# Neural-network predictions (not calculations)

Crystal; Space group; Functional; Shear modulus [GPa]
C10H14YbN4O8; P-1; ML-r2SCAN+rVV10; 9.6
orthorhombic LuNi₂Cu₂Be; Cmmm, no. 65; ML-DFT-r2SCAN; 67
Mg10Zn10Ge2Si18PN39; P1; ML-DFT-r2SCAN; 115
monoclinic MnFe₂Br₈; C2/m, no. 12; ML-r2SCAN+U+rVV10; 6.9
trigonal Co₁₅Cu₅N₄; P-3m1, no. 164; ML-DFT-r2SCAN; 95
Tm2BeO4; Pnma; ML-DFT-r2SCAN; 73
tetragonal Co₂IrO₆; P4₂/mnm, no. 136; ML-r2SCAN+U; 119
hexagonal Fe₂Co₂GePb₃; P6/mmm, no. 191; ML-DFT-r2SCAN; 27.4
monoclinic Tb₂Dy₃S₆; C2/m, no. 12; ML-DFT-r2SCAN; 50
InFe3O2F8; P21; ML-r2SCAN+U; 43.7
monoclinic ZnRh₂Se₃Br₂; C2, no. 5; ML-r2SCAN+rVV10; 22.0
ZnTiV2O8; P-1; ML-r2SCAN+U; 55